Estimates, from a fitted model

ML-estimated band gap [eV]
TbCu3Te2.95S0.05 0.39
Ta4InAgSe2O16 3.70
Cd3AsSe4Cl 2.20
AlSb0.94As0.06 1.62
Ge0.1Sn0.9Se 0.84
LuCeSe3 1.13
GeO0.06Se0.94 1.22
CsAuCl4 2.43
SrTl3Te6Cu7 0.78
I-42m BaSiAg2Te4 1.28
Na2Mg(GeSe3)2 2.35
SmBaPO 1.58
GdAg9Se6 0.75
SnS0.2Se0.8 0.90
V3In(PbO4)3 2.68
Na2La2GeS6 3.10